Calculated results with some random noise added

m-HfO2, nearest-neighbor pair of N substituting for O and C in place of one O atom | approximate HSE06 (remark: the host may rearrange around C_O–N_O(+5); a level of C_O–N_O may be missing) | transition level above valence band (+5/+3) 2.39 eV
Hf0.5Zr0.5O2 in hafnia's polar orthorhombic form, with Hf and Zr in alternate (001) planes, Si replacing a Hf atom next to a vacant Hf site | approximate HSE06 (remark: the host may rearrange around Si_Hf–v_Hf(-1); Si_Hf–v_Hf(-4) may not be converged) | E(-1/-4) − E_VBM 1.29 eV
α-Al2O3 (R-3c), nearest-neighbour pair of Hf occupying one Al site and substitutional Ge on the Al site | approximate HSE06 (remark: some electrons of Ge_Al–Hf_Al(-4) may be the host's own; Ge_Al–Hf_Al(-4) may not be converged; the host may rearrange around Ge_Al–Hf_Al(-4)) | E(-2/-4) − E_VBM 7.74 eV